Calculated results with some random noise added

When the P_Si-Sc_Si complex in 4H-SiC is calculated with approximate HSE06, the binding energy in the neutral charge state is 3.09 eV.
When a complex of a Ti_Hf substitution and a vacancy on the O site in HfO2 in Pca21 is calculated with approximate HSE06, the E_B (neutral) is 0.77 eV.
When germanium at an aluminum site paired with a hydrogen interstitial in sapphire (Al2O3) is calculated with approximate HSE06, the binding energy (positive if they attract) (Ge_Al(+1) + H_i(-1) → Ge_Al–H_i(0)) is 1.42 eV.
When a C_Ga substitution next to a V_N vacancy in wurtzite GaN is calculated with approximate HSE06 (remark: C_Ga–v_N can rearrange into a lower defect), the binding energy with pair and constituents neutral is 1.8 eV.
When H at an interstitial site next to a single B atom replacing Ge in zinc-blende SiGe in F-43m (an ordered alloy) is calculated with approximate HSE06, the binding energy for B_Ge(-1) + H_i(-1) → B_Ge–H_i(-2) is -0.3 eV.
We ran approximate HSE06 on N on the O sublattice adjacent to C at a site normally held by O in baddeleyite (ZrO2) (remark: a level of C_O–N_O may be missing) and found that its binding energy with pair and constituents neutral is 2.93 eV.
When Al on Zr's site next to Si on Hf's site in Hf0.5Zr0.5O2 in hafnia's polar orthorhombic form, with Hf and Zr in alternate (001) planes is calculated with approximate HSE06, the binding energy (positive if they attract) (Al_Zr(-1) + Si_Hf(0) → Al_Zr–Si_Hf(-1)) is 0.37 eV.
When In on the Sn sublattice and H at an interstitial site on neighbouring sites in rutile SnO2 is calculated with approximate HSE06, the binding energy (positive if they attract) (In_Sn(0) + H_i(+1) → In_Sn–H_i(+1)) is 0.39 eV.
When Mg on Ti's site next to Nb on Ti's site in rutile TiO2 in P42/mnm is calculated with approximate HSE06 (remark: sensitive to the host's soft mode), the binding energy (positive if they attract) (between neutral defects) is 3.15 eV.
When Cu on Ga's site next to O on As's site in zinc-blende GaAs is calculated with approximate HSE06, the binding energy at E_F = mid-gap is 0.98 eV.
We ran approximate HSE06 on Li on the Al sublattice and the C_N substitutional defect on neighbouring sites in wurtzite AlN (remark: C_N–Li_Al(+2) has rearranged away from the named sites; C_N–Li_Al can rearrange into a lower defect) and found that its reaction energy gain for C_N(+1) + Li_Al(+1) → C_N–Li_Al(+2) is 3.83 eV.
We ran approximate HSE06 on the first-neighbour pair formed by substitutional Be on the Ga site and the Al-on-Ga substitution in monoclinic Ga2O3 and found that its energy released by the reaction Al_Ga(0) + Be_Ga(0) → Al_Ga–Be_Ga(0) is -0.03 eV.